Estimates, from a fitted model

Columns: ML-estimated enthalpy of formation from the elements [eV/at.]; ML-estimated highest phonon frequency [cm^-1]; ML-estimated atomic volume Ω [Å³ per atom]
barium orthogermanate (Ba2GeO4) | -2.83 770 17.03
Os2Pt | 0.07 200 14.27
Rb3Y2AsO7 | -2.67 800 17.46
Ga3Sn | -0.04 180 21.2
AuCsIBr5 | -0.71 240 35.4
Li2KN | -0.25 660 17.29
BaCo0.2Fe0.8O2.5 | -2.36 700 14.70
calcium hydride fluoride (CaHF) | -2.46 880 13.22
Zr0.94Li0.06H1.96 | -0.57 1400 9.25
Te1.54Pt1.46O6 | -0.89 780 12.58
Pd3Hf5 | -0.57 190 19.15
FeSn2Cl6 | -1.13 290 25.6
lead tetrabromide (PbBr4) | -0.56 230 36.1
CaSiSb2O8 | -2.32 980 12.50
ErLiS2 | -2.10 320 20.3
DyGdO3 | -3.84 610 14.35